film of Im3̄m Nb(100) on F4̄3m CdTe(100) by ML-r2SCAN+rVV10 with HSE06 band edges (remark: this method failed a lab check) → n-type Schottky barrier 0.28 eV
film of Pm3̄m YPd₃(100) on P2₁/m Bi₂In₄S₉(001) by ML-r2SCAN+rVV10 with HSE06 band edges (remark: this method failed a lab check) → n-type Schottky barrier 0.50 eV
Pmmn CuTe(001) on Fm-3m HfO2(110) by ML-r2SCAN+rVV10 with HSE06 band edges (remark: this method failed a lab check) → n-type Schottky barrier 3.84 eV
film of I4/mcm W₅Si₃(101) on C2/c Nb₂O₅(100) by ML-r2SCAN+rVV10 with HSE06 band edges (remark: this method failed a lab check) → n-type Schottky barrier 0.43 eV
film of P6̄m2 MoP(101̄1) on I4̄2m Cu₂CdSnS₄(001) by ML-r2SCAN+rVV10 with HSE06 band edges (remark: this method failed a lab check) → n-type Schottky barrier 0.30 eV
film of Pm3̄m LaPd₃(100) on Pmn2₁ Cu₂HgSiS₄(010) by ML-r2SCAN+rVV10 with HSE06 band edges (remark: this method failed a lab check) → n-type Schottky barrier 0.59 eV
film of P4/mmm TiAl(001) on R3̄c InF₃(0001) by ML-r2SCAN+rVV10 with HSE06 band edges (remark: this method failed a lab check) → n-type Schottky barrier 0.10 eV
film of Fm3̄m Pt(100) on I4/mmm Ca₄Bi₂O(001) by ML-r2SCAN+rVV10 with HSE06 band edges (remark: this method failed a lab check) → n-type Schottky barrier 0.57 eV
film of P6₃/mmc Ti(0001) on Pmc2₁ AlInN₂(010) [wurtzite (10-10)] by ML-r2SCAN+rVV10 with HSE06 band edges (remark: this method failed a lab check) → n-type Schottky barrier 0.44 eV
film of Im3̄m Ta(110) on Ia3̄ La₂O₃(110) by ML-r2SCAN+rVV10 with HSE06 band edges (remark: this method failed a lab check) → n-type Schottky barrier 0.84 eV
film of P6₃/mmc La(0001) on P3̄m1 Pr₂O₂S(0001) by ML-r2SCAN+rVV10 with HSE06 band edges (remark: this method failed a lab check; 4f levels left out) → n-type Schottky barrier 0.50 eV
film of Fm3̄m YP(100) on R3̄m Ca₂PI(0001) by ML-r2SCAN+rVV10 with HSE06 band edges (remark: this method failed a lab check) → n-type Schottky barrier 0.73 eV
film of P3̄m1 PdTe₂(0001) on I4/mmm Dy₂O₂Te(101) by ML-r2SCAN+rVV10 with HSE06 band edges (remark: this method failed a lab check; 4f levels left out) → n-type Schottky barrier 1.65 eV
film of Pnma Ru₄Si₃(001) on Fm3̄m ScN(100) by ML-r2SCAN+rVV10 with HSE06 band edges (remark: this method failed a lab check) → n-type Schottky barrier 0.01 eV
film of P6₃/mmc Dy(101̄0) on I4̄2d CuBSe₂(110) by ML-r2SCAN+rVV10 with HSE06 band edges (remark: this method failed a lab check; 4f levels left out) → n-type Schottky barrier 1.16 eV
film of P6₃/mmc Os(0001) on R3c LiTaO₃(112̄0) by ML-r2SCAN+rVV10 with HSE06 band edges (remark: this method failed a lab check) → n-type Schottky barrier 1.65 eV